# Learned estimates of DFT results for real and hypothetical materials

tetragonal LaCaPd2SnTe [P-4m2] was studied in ML-PBEsol, where its estimated VBM–CBM gap equals 0.00 eV. orthorhombic CaSb2O4 [Pbcm] was studied in ML-r2SCAN, where its estimated VBM–CBM gap equals 3.04 eV. orthorhombic BaNi5As2 [Immm] was studied in ML-r2SCAN, where its estimated VBM–CBM gap equals 0.00 eV. Within ML-r2SCAN, tetragonal Sc4GeSe4 [I4/m] is found to have an estimated VBM–CBM gap of 0.00 eV. Within ML-r2SCAN, monoclinic Rb2HfSi2O7 [P21/m] is found to have an estimated VBM–CBM gap of 5.41 eV. Within ML-r2SCAN, cubic K8SnSb4 [Fd-3m] is found to have an estimated VBM–CBM gap of 0.59 eV. hexagonal HoNi4In [P63mc] was studied in ML-r2SCAN (remark: 4f levels left out), where its estimated VBM–CBM gap equals 0.00 eV. Within ML-r2SCAN, orthorhombic Ba4GaMg3 [Pmmm] is found to have an estimated VBM–CBM gap of 0.00 eV. orthorhombic V24Cr4Cu3Au [Cmmm] was studied in ML-r2SCAN, where its estimated VBM–CBM gap equals 0.00 eV. RhTaWO7 [P21212] was studied in ML-r²SCAN+rVV10, where its estimated VBM–CBM gap equals 1.00 eV. tetragonal Ni15ZnGe4 [P4/mmm] was studied in ML-r2SCAN, where its estimated VBM–CBM gap equals 0.00 eV. Sc2Ti4Al3C3 [C2/c] was studied in ML-r²SCAN+rVV10, where its estimated VBM–CBM gap equals 0.00 eV. Within ML-r2SCAN, Zr2Ta2TcOs [Imm2] is found to have an estimated VBM–CBM gap of 0.00 eV. Within ML-r2SCAN, Cu3SiO3 [Pmma] is found to have an estimated VBM–CBM gap of 0.00 eV. cubic MgHfN2 [Fd-3m] was studied in ML-r2SCAN, where its estimated VBM–CBM gap equals 1.25 eV. Within ML-r2SCAN, trigonal Zr2Al2In4Si4Rh [P-3m1] is found to have an estimated VBM–CBM gap of 0.00 eV. Dy3In2Ni4Sn2 [P2/m] was studied in ML-r2SCAN (remark: 4f levels left out), where its estimated VBM–CBM gap equals 0.00 eV. Mo2NiSc [P4/mmm] was studied in ML-r2SCAN, where its estimated VBM–CBM gap equals 0.00 eV. Within ML-r2SCAN, orthorhombic Pd5Si3 [Cmmm] is found to have an estimated VBM–CBM gap of 0.00 eV. Within ML-r²SCAN+rVV10, SbBr5Cl6 [P-1] is found to have an estimated VBM–CBM gap of 1.55 eV. Within ML-r²SCAN+U, triclinic FeTi3Ge2(PO4)6 [P1] is found to have an estimated VBM–CBM gap of 1.03 eV. cubic Bi2CdSe4 [Fd-3m] was studied in ML-r2SCAN, where its estimated VBM–CBM gap equals 0.94 eV. Within ML-r²SCAN+rVV10, ZrNb50Ge6Se21 [Pm] is found to have an estimated VBM–CBM gap of 0.00 eV. Within ML-r2SCAN, hexagonal La2ZnAl3 [P63/mmc] is found to have an estimated VBM–CBM gap of 0.00 eV.